These calculated values have been blurred a little, so none is exact.

Next is interstitial Si in diamond cubic Si (No. 227), where approximate HSE puts the trap level Et − Ev (0/2+) at 0.65 eV.
Estimated trap level Et − Ev (3+/5+) for C on O's site next to Ta on Hf's site in HfO2 (Pca21) (remark: the host may rearrange around C_O–Ta_Hf(+5)) (approximate PBE0): about 3.2 eV.
Note that the approximate HSE trap level Et − Ev (−/0) for a C–vacancy defect pair (C_As–V_As) in cubic BAs (No. 216) (remark: C_As–v_As(0) can rearrange into a lower defect; C_As–v_As(-1) can rearrange into a lower defect) is about 0.6 eV.
For a system consisting of a S–vacancy defect pair (S_N–V_N) in w-AlN, the approximate HSE trap level Et − Ev (−/0) is about 4.73 eV.
Our approximate r²SCAN estimate of the trap level Et − Ev (0/+) for B on the N site in hexagonal BN (remark: B_N(+1) may not be converged) is 0.23 eV.
The approximate PBE0 data give the trap level Et − Ev (0/+) for an Al–Sr defect pair (Al_La–Sr_La) in hexagonal La2O3 (remark: the host may rearrange around Al_La–Sr_La(+1)) as about 0.66 eV.
The approximate HSE result for the trap level Et − Ev (2−/0) of a Cd vacancy in zinc-blende CdTe (No. 216) is 0.49 eV.
In the case of a Sr–Y defect pair (Sr_Hf–Y_Hf) in ZrHfO4 (No. 7, an ordered alloy), the trap level Et − Ev (−/0) from approximate PBE0 is 1.0 eV.
Next is a Mn–Si defect pair (Mn_Ga–Si_Ga) in wurtzite GaN, where approximate HSE puts the trap level Et − Ev (0/+) at about 1.12 eV.
System: an interstitial F atom in Si-I; functional: approximate r²SCAN; trap level Et − Ev (−/+): 0.7 eV.
Note that the approximate HSE trap level Et − Ev (2−/0) for Al on Si's site next to interstitial F in 4H-SiC (P63mc) is about 1.7 eV.
Applied to a F–vacancy defect pair (F_O–V_O) in cubic Sc2O3 (No. 206), approximate HSE gives the trap level Et − Ev (3−/−) as 5.69 eV.
Here the trap level Et − Ev (2+/3+) for a N–Cu defect pair (N_O–Cu_i) in alpha-Al2O3 (No. 167) is given by approximate HSE as 0.6 eV.
For the trap level Et − Ev (2−/0) for Sr on Zr's site next to Sr on Zr's site in monoclinic ZrO2 (P21/c) (remark: the host may rearrange around Sr_Zr–Sr_Zr(0); the host may rearrange around Sr_Zr–Sr_Zr(-2)), the approximate HSE value is about 1.34 eV.
For Fe on Ti's site in tetragonal SrTiO3 (I4/mcm) (remark: sensitive to the host's soft mode; the perfect host can distort, which the reference lacks), the trap level Et − Ev (−/+) at the approximate HSE level of theory is about 0.4 eV.
Evaluating the trap level Et − Ev (+/2+) for a Si–vacancy defect pair (Si_Zn–V_Zn) in wurtzite ZnO (No. 186) with approximate HSE gives 0.08 eV.
In the case of a B–B defect pair (B_N–B_N) in hexagonal BN, the trap level Et − Ev (2−/−) from approximate HSE is about 4.8 eV.
Checked the approximate HSE trap level Et − Ev (4−/2−) for a vacancy–H defect pair (V_Sc–H_i) in cubic Sc2O3 (No. 206) and got 5.06 eV.
